# A fitted model's guesses for real and hypothetical materials (not simulated directly)

ML-HSE06 run on Sn₃CuBiBa₃O₁₂ (space group Cc) finished: predicted band gap = 1.78 eV